Output of a DFT surrogate (not calculations).

When La$_{4}$Tb$_{2}$Sc$_{2}$In$_{6}$Pd$_{3}$Pt$_{9}$ (P$\bar{1}$, no. 2) is calculated with ML-r²SCAN, the lowest plasmon energy is 12 eV.
When ordered Hf$_{0.5}$Zr$_{0.5}$Pd$_{2}$Ni (P4/mmm, no. 123) is calculated with ML-r²SCAN, the lowest plasmon energy is 11 eV.
When Ca$_{3}$Mn$_{2}$N$_{4}$ (C2/m, no. 12) is calculated with ML-r²SCAN, the lowest plasmon energy is 10 eV.
When TaNbRhAg (P4mm, no. 99) is calculated with ML-r²SCAN, the lowest plasmon energy is 12 eV.
We ran ML-r²SCAN on Au$_{2}$Sn (Fd$\bar{3}$m, no. 227) and found that its lowest plasmon energy is 11 eV.
We ran ML-r²SCAN on Zr6As2O (C2/m) and found that its lowest plasmon energy is 18 eV.
We ran ML-r²SCAN on La$_{6}$ZnIrPt$_{4}$Rh$_{2}$ (Cmm2, no. 35) and found that its lowest plasmon energy is 11 eV.
We ran ML-r²SCAN on Zn$_{2}$Co$_{6}$Ir$_{17}$W$_{3}$ (Pm, no. 6) and found that its lowest plasmon energy is 20 eV.
When Mg$_{2}$Sc$_{3}$Ta$_{3}$Al$_{16}$Pd$_{15}$ (Cmmm, no. 65) is calculated with ML-r²SCAN, the lowest plasmon energy is 16 eV.
When LaGa$_{2}$ (I4$_{1}$/amd, no. 141) is calculated with ML-r²SCAN, the lowest plasmon energy is 13 eV.
When Zn$_{2}$PdAgGa$_{4}$ (Amm2, no. 38) is calculated with ML-r²SCAN, the lowest plasmon energy is 13 eV.
We ran ML-r²SCAN on Sn$_{4}$ZnGa$_{4}$ (I4/mmm, no. 139) and found that its lowest plasmon energy is 13 eV.